Estimates for ideal, clean interfaces

| formula | theory | remark | work of separation [J/m²] |
|---|---|---|---|
| Sr(111) on Li-ended LiAlO2(101) (γ-LiAlO2 structure) | surrogate r2SCAN+rVV10 | this method failed a lab check: a work of adhesion's change between two substrates | 0.57 |
| I-43m Li3NbO4(110) with a P63/mmc PdTe(10-10) overlayer | surrogate r2SCAN+rVV10 | this method failed a lab check: work of separation | 0.34 |
| I4/mcm Hf2Si(001) with an I-42m V3S(110) overlayer | surrogate r2SCAN+rVV10 | - | 3.53 |
| Pa-3 RuTe2(110) with a P63/mmc Co(0001) overlayer | surrogate r2SCAN+rVV10 | this method failed a lab check: work of separation | 2.06 |
| Pm-3m SmRh(100) on Pna21 BeSiN2(100) | surrogate r2SCAN+rVV10 | this method failed a lab check: work of separation | 2.85 |
| P63mc Ru7B3(10-10) on P21/c La2SiO5(10-1) | surrogate r2SCAN+rVV10 | this method failed a lab check: work of separation | 1.55 |
| R-3c Fe2O3(0001) with a R-3c TeO3(0001) overlayer | surrogate r2SCAN+rVV10 | - | 2.18 |
| Pa-3 PdSb2(100) on P4/mmm CuAu(001) | surrogate r2SCAN+rVV10 | - | 2.28 |
| Fm-3m TbAs(100) with a Cmcm Zr3AlN(021) overlayer | surrogate r2SCAN+rVV10 | - | 2.12 |
| P21/m Ta2Se3(10-1) with a Fd-3m NdMg2(110) overlayer | surrogate r2SCAN+rVV10 | - | 1.51 |
| Cmc21 Si2N2O(100) on Cmcm InPO4(010) | surrogate r2SCAN+rVV10 | - | 2.82 |
| P6/mmm SrAg5(0001) on R-3c Zr3O(0001) | surrogate r2SCAN+rVV10 | - | 2.97 |